Machine-learning estimates, not calculations

Fm-3m Ag(111) on Fm-3m VH2(110) was studied in ML-estimated r2SCAN+rVV10, where its W_sep equals 1.83 J/m^2.

a tetragonal NbAs(101)/trigonal Sc2C(10-10) junction was studied in ML-estimated r2SCAN+rVV10, where its W_sep equals 2.57 J/m^2.

Within ML-estimated r2SCAN+rVV10, I-42m Cu2CdSnTe4(001) on P4/nmm CaHI(001) is found to have a W_sep of 0.16 J/m^2.

a cubic CuS2(110)/orthorhombic CoB(210) junction was studied in ML-estimated r2SCAN+rVV10, where its W_sep equals 1.86 J/m^2.

Within ML-estimated r2SCAN+rVV10, a tetragonal Hf2Si(001)/cubic GaN(100) junction (remark: this method failed a lab check: work of separation) is found to have a W_sep of 5.62 J/m^2.

Within ML-estimated r2SCAN+rVV10, a cubic Al(111)/rhombohedral LaCuO2(01-12) junction (remark: this method failed a lab check: work of separation) is found to have a W_sep of 1.22 J/m^2.

P63/mmc Cr2AlC(0001) on Pm-3m YPt3(100) was studied in ML-estimated r2SCAN+rVV10, where its W_sep equals 5.37 J/m^2.

TiN(001) on WSi2(110) (molybdenum disilicide structure) was studied in ML-estimated r2SCAN+rVV10 (remark: this method has passed no lab check, and failed one on pairs that react), where its W_sep equals 2.02 J/m^2.

a cubic Rh2P(111)/monoclinic TaSe3(10-1) junction was studied in ML-estimated r2SCAN+rVV10, where its W_sep equals 0.91 J/m^2.

a hexagonal Ti3AlC2(0001)/cubic SrMg(111) junction was studied in ML-estimated r2SCAN+rVV10, where its W_sep equals 2.24 J/m^2.

an orthorhombic Ti6Ge5(010)/trigonal HfS2(0001) junction was studied in ML-estimated r2SCAN+rVV10 (remark: this method failed a lab check: work of separation), where its W_sep equals 0.75 J/m^2.

a tetragonal Mn2Au(001)/cubic RbF(100) junction was studied in ML-estimated r2SCAN+rVV10 (remark: this method failed a lab check: work of separation), where its W_sep equals 0.44 J/m^2.

a cubic PdCu3(100)/cubic Au(100) junction was studied in ML-estimated r2SCAN+rVV10, where its W_sep equals 3.2 J/m^2.

Within ML-estimated r2SCAN+rVV10, a cubic Au(110)/cubic ScF3(100) junction (remark: this method failed a lab check: work of separation) is found to have a W_sep of 0.45 J/m^2.

a hexagonal Lu(0001)/orthorhombic SrY2O4(100) junction was studied in ML-estimated r2SCAN+rVV10 (remark: this method failed a lab check: work of separation), where its W_sep equals 1.75 J/m^2.

a cubic RuAl(111)/hexagonal LaGa2(0001) junction was studied in ML-estimated r2SCAN+rVV10, where its W_sep equals 4.9 J/m^2.

a cubic TiRe(111)/orthorhombic Sr2Sn(100) junction was studied in ML-estimated r2SCAN+rVV10 (remark: this method failed a lab check: work of separation), where its W_sep equals 1.96 J/m^2.

Within ML-estimated r2SCAN+rVV10, a cubic HoMg(110)/hexagonal Ta2AlC(0001) junction is found to have a W_sep of 3.33 J/m^2.

Within ML-estimated r2SCAN+rVV10, a cubic Au(111)/orthorhombic Rb2Se3(110) junction (remark: this method failed a lab check: work of separation) is found to have a W_sep of 0.65 J/m^2.

a cubic V3Ge(110)/hexagonal Ru(10-11) junction was studied in ML-estimated r2SCAN+rVV10, where its W_sep equals 5.82 J/m^2.

a tetragonal Gd2BiO2(103)/rhombohedral Ba2BiSbO6(10-14) junction was studied in ML-estimated r2SCAN+rVV10 (remark: this method failed a lab check: work of separation), where its W_sep equals 1.51 J/m^2.

Im-3m Na(110) on Fm-3m Ca(110) was studied in ML-estimated r2SCAN+rVV10, where its W_sep equals 0.64 J/m^2.

Within ML-estimated r2SCAN+rVV10, Pm-3m YMg(100) on F-43m ZnTe(110) (remark: this method failed a lab check: work of separation) is found to have a W_sep of 1.86 J/m^2.

a tetragonal Mo5Si3(101)/cubic YbIn(111) junction was studied in ML-estimated r2SCAN+rVV10, where its W_sep equals 2.78 J/m^2.

Within ML-estimated r2SCAN+rVV10, a tetragonal TiH2(101)/cubic PbSe(100) junction (remark: this method failed a lab check: work of separation) is found to have a W_sep of 0.69 J/m^2.

P213 PdGa(111) on Pm-3n W(100) was studied in ML-estimated r2SCAN+rVV10, where its W_sep equals 4.37 J/m^2.

Within ML-estimated r2SCAN+rVV10, I4/mcm Ta2Si(211) on I4/mmm WSi2(001) is found to have a W_sep of 3.88 J/m^2.

Pm-3m LuMg(110) on Cmcm Ta3N5(001) was studied in ML-estimated r2SCAN+rVV10 (remark: this method failed a lab check: work of separation), where its W_sep equals 3.09 J/m^2.

P6/mmm MgB2(10-10) on Ibam V6Si5(011) was studied in ML-estimated r2SCAN+rVV10, where its W_sep equals 4.79 J/m^2.

Within ML-estimated r2SCAN+rVV10, Cd(0001) on MoO2(100) (tugarinovite structure) (remark: this method has passed no lab check, and failed one on pairs that react) is found to have a W_sep of 0.74 J/m^2.

a rhombohedral LiPb(01-12)/orthorhombic TiSi(001) junction was studied in ML-estimated r2SCAN+rVV10, where its W_sep equals 1.36 J/m^2.

Within ML-estimated r2SCAN+rVV10, an orthorhombic CaAg(111)/TaN(10-10) (P-6m2) junction is found to have a W_sep of 1.79 J/m^2.